Neural-network predictions for real and hypothetical materials (not first-principles results):

glassy Fe63Mo17Ta12Ga8 (at.%) / ML-DFT (r2SCAN) (remark: a learned potential made the glass) / mass density: 9.73 g/cm^3
FeMo2SeO8 [P-1], temp. 300 K / ML-r2SCAN+U / lattice contribution to thermal conductivity in the isotopically pure limit: 2.65 W m⁻¹ K⁻¹
KNa(NO3)2(201) surface [P-421m] / ML-DFT (r2SCAN) / ionization potential: 6.30 eV
CsRbHfO3 [C2/c] / ML-DFT (r2SCAN) / electron band mass: 0.46 m_e
Ni(001) in contact with BaO-terminated BaSnO3(001) (cubic perovskite structure) / ML-r2SCAN+rVV10 with HSE06 band edges / n-type barrier height: -0.28 eV
Ga2SnSe5 [P1] / ML-r2SCAN and r2SCAN+rVV10 / ε∞: 6.90
CaGa2O4 (calcium gallate) [P21/m], zinc atom occupying a gallium lattice site / ML-DD-RSH-CAM (remark: further charges may be stable) / (0/-1) charge transition level above the VBM: 2.14 eV
Y3Mg2Zr2 [Cmmm] / ML-DFT (r2SCAN) / average linear thermal expansion coefficient at 300 K: 11.2 10⁻⁶/K
cubic Li2Se(111)/tetragonal Sr2ZnN2(001) stack / ML-r2SCAN+rVV10 with HSE06 band edges / valence band lineup (film measured from the substrate): -1.29 eV
Hf3Ge2/α-Ga2O3(0001) metal-semiconductor junction / ML-r2SCAN with HSE06 band edges (remark: this method failed a lab check) / n-type barrier height: 0.06 eV
In0.1875Al0.75Ga0.0625As/GaP0.625Sb0.375, (110) orientation, at the in-plane lattice constant of InP / ML-HSE06 + spin-orbit coupling (remark: this method failed a lab check) / conduction band lineup (second layer measured from the first layer): -0.26 eV
amorphous Mg56Al20Si13Ti11 oxide / an ML model of a learned potential / mass density: 3.00 g/cm^3
GaAs0.8125Sb0.1875/Si0.03125Ge0.96875 on GaAs(001) / ML-HSE06 + spin-orbit coupling (remark: this method failed a lab check) / valence band lineup (first layer measured from the second layer): -0.26 eV
LaPtGa [Cm] / ML-DFT (r2SCAN) (remark: without LO-TO splitting) / maximum zone-center phonon frequency (no LO-TO splitting): 189 1/cm
In0.0625Al0.6875Ga0.25As/In0.0625Al0.8125Ga0.125As0.4375P0.5625 on InAs(001) / ML-HSE06 + spin-orbit coupling (remark: this method failed a lab check) / conduction band lineup (second layer measured from the first layer): -0.19 eV
LaAg2Te2 [Cmcm] / ML-r2SCAN+rVV10 / ωp: 2.91 eV
hexagonal NbSi2(10-10)/cubic TbNiSb(100) stack / ML-r2SCAN+rVV10 (remark: this method failed a lab check) / work per unit area to separate the interface into two free surfaces: 2.73 J m-2
a-SiO2/(Eu,Pr)Ox/a-HfO2 (Eu:Pr = 75:25 in the interlayer) / ML-DFT (r2SCAN) (remark: a learned potential made the glass; this method failed a lab check; the HfO2 is largely crystalline) / threshold voltage shift: -0.457 V
amorphous Ge61Si22Te17 / ML-DFT (r2SCAN) (remark: a learned potential made the glass) / dielectric constant κ (static): 20.8
V4Mo2Al3 [C2/m], (51-1) surface / ML-DFT (r2SCAN) / E_surf: 2.30 J m-2
MgBe2S3(116) surface [I-4m2] / ML-DFT (r2SCAN) / ionization potential: 6.50 eV
a-P2O5 deposited on 4H-SiC / ML-r2SCAN with hybrid band edges (remark: a learned potential made the glass; this method failed a lab check) / conduction band lineup (insulator measured from the semiconductor): 4.70 eV
AlC3NH8Cl2(010) surface [P-1], from the bulk band edges / ML-hybrid DFT (HSE06) / ionization potential: 7.58 eV
Mn9Si2B8 [Immm] / ML-DFT (r2SCAN) / shear modulus μ: 162 GPa